{"formula": "amorphous Ta0.9Nb0.1O2.14N0.24 gate dielectric on InGaP2", "xc": "ML-r2SCAN with hybrid band edges", "remark": "a learned potential made the glass; this method failed a lab check", "ΔEc (Ta0.9Nb0.1O2.14N0.24 minus InGaP2) [eV]": 0.92}
{"formula": "amorphous Si27Te73", "xc": "ML-HSE06", "remark": "a learned potential made the glass", "estimated band gap excluding tail states [eV]": 1.71}
{"formula": "Ti3Pd", "sg": "R-3m, rhombohedral", "case": "(0001) slab", "xc": "ML-r2SCAN", "surface energy [J m⁻²]": 1.93}
{"formula": "Hg0.0625Zn0.9375S0.875Se0.125/ZnS0.75Se0.25 heterojunction on a (001) ZnS0.9375Se0.0625 substrate", "xc": "ML-HSE06+SOC", "remark": "this method failed a lab check", "Ev(Hg0.0625Zn0.9375S0.875Se0.125) - Ev(ZnS0.75Se0.25) [eV]": -0.05}